Estimates, from a fitted model

- potassium magnesium chloride: ML-estimated band gap ~ 7.5 eV
ML-estimated band gap of SnSb$_2$O$_7$ at 300 K: 3.41 eV
The ML-estimated band gap associated with Hg$_2$Bi$_2$O$_2$Se$_3$ is 0.9 electron-volts.
# room-temperature ML-estimated energy gap for Mn0.99Na0.01Se
value = '3.0 electron volts'
The ML-estimated fundamental band gap of Li0.4Rb0.6CoO2.058 is generally given as 1.25 electronvolts.
In contrast, Cs2Cd0.32Hg5.68O7 has an ML-estimated band gap E_g of 2.1 eV.
CsTb0.01Sb0.99S2 (ML-estimated band gap: 2.2 eV)
We take the ML-estimated energy gap of SnBi0.1Sb1.9Te4 to be 0.33 electron volts.
The ML-estimated band gap of Ca$_4$Al$_6$W$_{0.7}$S$_{0.3}$O$_{16}$ is 6.18 eV.
Mg$_{0.99}$Ti$_{0.01}$P$_2$O$_6$ possesses an ML-estimated fundamental band gap of 7.7 eV.
Cs$_{0.99}$Rb$_{0.01}$YCdSe$_3$ (Cmcm) has an ML-estimated band gap that is 2.45 eV.
Among its properties, Ca$_{8.007}$Si$_{1.293}$Sn$_{0.75}$Bi$_{7.949}$Se$_{24}$ has an ML-estimated band gap energy of 1.1 eV.
For B0.97Ni0.03, the room-temperature ML-estimated bandgap is 1.47 electron-volts.
The tabulated ML-estimated band gap of Zr$_{0.85}$Ti$_{0.15}$O$_2$ is 4.5 electronvolts.
Nominal ML-estimated E_g of Li$_2$SnPbS$_4$: 2.43 eV
Parameter used for Cs$_2$Ba$_3$Ta$_4$O$_{14}$ [P2$_1$2$_1$2$_1$] — ML-estimated band gap energy: 3.79 eV